At the ML-DFT-r2SCAN level, the Cu_Zn–Zn_Cu double antisite in stannite CZTS (charge: 0) shows a formation energy of a close antisite pair of 0.18 eV.
At the ML-DFT-r2SCAN level, the (011̄8) surface of rhombohedral IrMg₂Si in No. 160 shows a work function of 3.98 eV.
At the ML model of a dielectric-dependent hybrid with spin–orbit coupling level, the β-AlGaO₃/β-AlGa₀.₅In₀.₅O₃ heterojunction, strained to β-Sc₀.₅Ga₁.₅O₃ (001) (remark: this method failed a lab check) shows a conduction band offset of the second layer with respect to the first layer of -0.81 eV.
According to ML-HSE06 with spin–orbit coupling, In0.5Al0.5As/GaP on GaAs(110) (remark: this method failed a lab check) has a valence band offset of the first layer with respect to the second layer of 0.30 eV.
At the ML-DFT-r2SCAN level, monoclinic AlGd₂Ge₆ in No. 12 shows a room-temperature resistivity of 53 μΩ-cm.
At the ML-r2SCAN+rVV10 with HSE06 band edges level, Ba₂ZnBi₂(110) grown on Cs₂O(0001), lattice match 2 shows a valence band offset of the film with respect to the substrate of 1.45 eV.
According to ML-r2SCAN with HSE06 band edges, La on Sr's site in SrMg2N2 in P-3m1 (in the growth that favours it most) (remark: further charges may be stable) has a formation energy with the Fermi level at midgap of -0.10 eV.
According to ML-DFT-r2SCAN, monoclinic Au₄Cu₂Nd₃ in No. 12 has a formation enthalpy of -0.68 eV/atom.